compound	symmetry	case	theory	remark	result
BaO	Fm-3m	Na on Ba's site	ML-r²SCAN with HSE06 band edges	further charges may be stable	(0/-) acceptor level above the valence band 0.35 eV
Ba2SiP4	C2/m	-	ML-DD-r²SCANH with spin-orbit coupling	-	predicted VBM–CBM gap 1.56 eV
Cu2ZnGeSe4(001) grown on CuInS2(110)	-	-	ML-r²SCAN+rVV10 with HSE06 band edges	-	VBO (Cu2ZnGeSe4 relative to CuInS2) 0.30 eV
Mn-Pd-Hg compound MnPdHg	Cc	(010) face	ML-r²SCAN	-	surface energy per unit area 1.00 J/m2
Ca3Se4	P-1	-	ML-r²SCAN	-	predicted VBM–CBM gap 1.66 eV
LaNbO4	C2/m	-	ML-HSE06, on the structure from r²SCAN+U	-	optical dielectric constant 3.73
Tb(SH)S	P21/m	-	ML-r²SCAN, without spin-orbit coupling, averaged at 300 K	-	mean hole effective mass mh* 0.73 m_e
Ca3Cd2O5 (calcium cadmium oxide)	R-3m	-	ML-r²SCAN	-	optical dielectric constant 4.13
GaAgBi3Ir3C2O15	P-1	-	ML-HSE	-	predicted VBM–CBM gap 2.40 eV
CuPd(110) bonded to Ti5Si3(10−10) (Mn5Si3 structure)	-	-	ML-r²SCAN+rVV10	this method failed a lab check	work of separation (WoS) 4.05 J/m2
SrTbAlO4 (strontium terbium aluminum oxide)	I4mm	-	ML-r²SCAN	4f levels left out	predicted VBM–CBM gap 4.11 eV
Ti-Ru-Ir compound Ti5Ru4Ir	P63/mmc	-	ML-r²SCAN	-	predicted VBM–CBM gap 0.00 eV